Compound; Symmetry; Theory; Formation enthalpy [eV/atom]
GdO2; C2/c; ML-r2SCAN+rVV10; -3.2